A fitted model's guesses for materials that may not exist (not simulated directly).

Within ML-r2SCAN+U+rVV10, Fe(BF₄)F (P1) (remark: without LO-TO splitting) is found to have a highest phonon wavenumber at q = 0 (without LO–TO splitting) of 1182 cm^-1.
Within ML-r2SCAN+rVV10, BaMg₂Bi₂ (P-3m1) (remark: without LO-TO splitting) is found to have a highest phonon wavenumber at q = 0 (without LO–TO splitting) of 226 cm^-1.
Within ML-r2SCAN+U, Ra₂NpNi₃P₂O₁₃ (Pc) (remark: without LO-TO splitting) is found to have a highest phonon wavenumber at q = 0 (without LO–TO splitting) of 1045 cm^-1.
CoGeOSe (C2/c) was studied in ML-DFT-r2SCAN (remark: without LO-TO splitting), where its highest phonon wavenumber at q = 0 (without LO–TO splitting) equals 613 cm^-1.
Within ML-r2SCAN+rVV10, TiPoO₄ (P2/c) (remark: without LO-TO splitting) is found to have a highest phonon wavenumber at q = 0 (without LO–TO splitting) of 735 cm^-1.
Within ML-DFT-r2SCAN, LiAgO (I4/mmm) (remark: without LO-TO splitting) is found to have a highest phonon wavenumber at q = 0 (without LO–TO splitting) of 579 cm^-1.
BiSbTe₃ (P2/m) was studied in ML-r2SCAN+rVV10 (remark: without LO-TO splitting), where its highest phonon wavenumber at q = 0 (without LO–TO splitting) equals 158 cm^-1.
Ba2Nd2CrFe7O17 (P21) was studied in ML-r2SCAN+U (remark: without LO-TO splitting), where its highest phonon wavenumber at q = 0 (without LO–TO splitting) equals 742 cm^-1.
Li4WO5 (P-1) was studied in ML-r2SCAN0 (remark: without LO-TO splitting), where its highest phonon wavenumber at q = 0 (without LO–TO splitting) equals 868 cm^-1.
Ga₄SnSb₂S (I-42m) was studied in ML-r2SCAN+rVV10 (remark: without LO-TO splitting), where its highest phonon wavenumber at q = 0 (without LO–TO splitting) equals 283 cm^-1.
Li₁₀AgHg₂B₃S₁₂ (C2/c) was studied in ML-DFT-r2SCAN (remark: without LO-TO splitting), where its highest phonon wavenumber at q = 0 (without LO–TO splitting) equals 843 cm^-1.
Ba2MgS2Br2 (I4/mmm) was studied in ML-r2SCAN+rVV10 (remark: without LO-TO splitting), where its highest phonon wavenumber at q = 0 (without LO–TO splitting) equals 323 cm^-1.
YAu₂ (I4/mmm) was studied in ML-DFT-r2SCAN (remark: without LO-TO splitting), where its highest phonon wavenumber at q = 0 (without LO–TO splitting) equals 159 cm^-1.
Within ML-DFT-r2SCAN, ordered Cd₀.₁₂₅Hg₀.₈₇₅Se (F-43m) (remark: without LO-TO splitting) is found to have a highest phonon wavenumber at q = 0 (without LO–TO splitting) of 181 cm^-1.
Within ML-r2SCAN+rVV10, SrCaW₂N₄O₂ (P3₁) (remark: without LO-TO splitting) is found to have a highest phonon wavenumber at q = 0 (without LO–TO splitting) of 1051 cm^-1.
Ni3AsSe (Pmc21) was studied in ML-DFT-r2SCAN (remark: without LO-TO splitting), where its highest phonon wavenumber at q = 0 (without LO–TO splitting) equals 287 cm^-1.
Within ML-r2SCAN+rVV10, BaBi (Pbca) (remark: without LO-TO splitting) is found to have a highest phonon wavenumber at q = 0 (without LO–TO splitting) of 127 cm^-1.
Within ML-r2SCAN+rVV10, Sr₂SiTe₂S₂ (Pmmm) (remark: without LO-TO splitting) is found to have a highest phonon wavenumber at q = 0 (without LO–TO splitting) of 525 cm^-1.
Within ML-r2SCAN+U, Cs2MnCl6 (P-3) (remark: without LO-TO splitting) is found to have a highest phonon wavenumber at q = 0 (without LO–TO splitting) of 339 cm^-1.
Within ML-r2SCAN+rVV10, Sr₂Ag₄Sb₂Te₇ (P2₁) (remark: without LO-TO splitting) is found to have a highest phonon wavenumber at q = 0 (without LO–TO splitting) of 177 cm^-1.
NiPdF₂ (R-3m) was studied in ML-r2SCAN+U (remark: without LO-TO splitting), where its highest phonon wavenumber at q = 0 (without LO–TO splitting) equals 455 cm^-1.
BGGSe (P1) was studied in ML-r2SCANh (remark: without LO-TO splitting), where its highest phonon wavenumber at q = 0 (without LO–TO splitting) equals 308 cm^-1.
Within ML-r2SCAN+rVV10, LiNb₃SnO₆F₈ (C2/c) (remark: without LO-TO splitting) is found to have a highest phonon wavenumber at q = 0 (without LO–TO splitting) of 937 cm^-1.
CsK2CaF5 (P4/mbm) was studied in ML-DFT-r2SCAN (remark: without LO-TO splitting), where its highest phonon wavenumber at q = 0 (without LO–TO splitting) equals 419 cm^-1.
AgBiS2 (Pnma) was studied in ML-r2SCANh (remark: without LO-TO splitting), where its highest phonon wavenumber at q = 0 (without LO–TO splitting) equals 319 cm^-1.
BeHfP₂ (P6₃/mmc) was studied in ML-DFT-r2SCAN (remark: without LO-TO splitting), where its highest phonon wavenumber at q = 0 (without LO–TO splitting) equals 540 cm^-1.
NbVO₄ (Cmm2) was studied in ML-r2SCAN+U (remark: without LO-TO splitting), where its highest phonon wavenumber at q = 0 (without LO–TO splitting) equals 803 cm^-1.
Within ML-DFT-r2SCAN, SiTeS (Amm2) (remark: without LO-TO splitting) is found to have a highest phonon wavenumber at q = 0 (without LO–TO splitting) of 562 cm^-1.
Cs₅Au₃O₂ (Pbam) was studied in ML-r2SCAN+rVV10 (remark: without LO-TO splitting), where its highest phonon wavenumber at q = 0 (without LO–TO splitting) equals 553 cm^-1.
Within ML-DFT-r2SCAN, SrLa₂NiTe₅ (Pnma) (remark: without LO-TO splitting) is found to have a highest phonon wavenumber at q = 0 (without LO–TO splitting) of 195 cm^-1.
Y₂ZrO₅ (C2/c) was studied in ML-r2SCAN+U (remark: without LO-TO splitting), where its highest phonon wavenumber at q = 0 (without LO–TO splitting) equals 729 cm^-1.
Within ML-r2SCAN+rVV10, LaYSiS₅ (C2/c) (remark: without LO-TO splitting) is found to have a highest phonon wavenumber at q = 0 (without LO–TO splitting) of 550 cm^-1.